RbCl (rubidium chloride) [#225], (100) face
functional: ML-r2SCAN meta-GGA
ionization potential: 6.42 eV

Fe-Pd-Ca compound Fe₄PdCa [#123]
functional: ML-r2SCAN meta-GGA
estimated band-gap energy: 0.00 eV

interface of β-(Al₀.₃₇₅Ga₀.₆₂₅)₂O₃ with β-Al₀.₅In₀.₅GaO₃ on a (010) β-Al₁.₂₅In₀.₂₅Ga₀.₅O₃ substrate
functional: an ML model of a dielectric-dependent hybrid with spin–orbit coupling
remark: this method failed a lab check
CBO (β-Al₀.₅In₀.₅GaO₃ − β-Al₀.₇₅Ga₁.₂₅O₃): -0.95 eV

MnTe6O13 [R-3], at 300 K
functional: ML-r²SCAN+U
κ_lat without phonon-isotope scattering: 1.39 W/(m K)

Al₈BiP₇ (aluminum bismuth phosphide) [#8], (100) face
functional: ML-r2SCAN meta-GGA
surface energy: 0.87 J/m²

amorphous 92Al₂O₃–8La₂O₃ (mol%)
functional: ML-r²SCAN+rVV10
remark: a learned potential made the glass
modulus of elasticity: 144 GPa

SrBe3Se6O16 [C2/c]
functional: ML-r2SCAN meta-GGA
estimated band-gap energy: 4.34 eV

Ti₃AgGe₂Al₃(010) [#63]
functional: ML-r2SCAN meta-GGA
workfunction: 4.26 eV

Sc-Co-Al compound Sc₈CoAl₃ [#186]
functional: ML-r2SCAN meta-GGA
elastic shear modulus: 44.4 GPa

arsenic telluride (001)/lead sesquioxide (100) heterointerface
functional: ML-r²SCAN+rVV10 with HSE06 band edges
VBO (As₂Te₃ − Pb₂O₃): 1.40 eV

K2ZnZrSe4 [C2]
functional: ML-r2SCAN meta-GGA
optical dielectric constant: 4.87

cubic cadmium sulfide (110)/hexagonal molybdenum ditelluride (0001) heterointerface
functional: ML-r²SCAN+rVV10 with HSE06 band edges
VBO (CdS − MoTe₂): -1.23 eV